Estimated by a model fitted to DFT

We ran ML-estimated r2SCAN+rVV10 on a film of Pmmn CuTe(001) on P-3m1 Co2AlSi2(01-11) and found that its work of separation is 0.56 J/m².
When P63/mmc Cr2AlC(0001) on Imm2 Cu2SnTe3(101) is calculated with ML-estimated r2SCAN+rVV10, the work of separation is 2.74 J/m².
When a film of Cmce LaOS(110) on P-3m1 CaO2H2(0001) is calculated with ML-estimated r2SCAN+rVV10, the work of separation is 0.76 J/m².
We ran ML-estimated r2SCAN+rVV10 on a film of I41md NbAs(101) on R-3m AgScO2(01-12) (remark: this method failed a lab check: work of separation) and found that its work of separation is 1.5 J/m².
We ran ML-estimated r2SCAN+rVV10 on CuPd(110) on Si3N4(10−10) (β-silicon nitride structure) (remark: this method failed its lab check) and found that its work of separation is 2.31 J/m².
We ran ML-estimated r2SCAN+rVV10 on a film of P63/mmc Nb2GaC(0001) on Fm-3m RbH(110) (remark: this method failed a lab check: work of separation) and found that its work of separation is 1.09 J/m².
We ran ML-estimated r2SCAN+rVV10 on a film of Fm-3m CaS(100) on Fdd2 Ag2O3(010) and found that its work of separation is 1.85 J/m².
When a film of I4/mmm WSi2(001) on P213 FeSi(100) is calculated with ML-estimated r2SCAN+rVV10 (remark: this method failed a lab check: work of separation), the work of separation is 4.64 J/m².